Machine-learning estimates, not calculations

The Y_Hf-Hf_i complex in monoclinic HfO2 was studied in estimated HSE06, where its association energy (neutral pair from neutral constituents, isolated defects minus complex) equals 4.94 eV.
Within ML-HSE06, the O_Si-Co_i complex in 4H-SiC is found to have an association energy (Fermi level at the conduction band minimum, isolated defects minus complex) of 2.89 eV.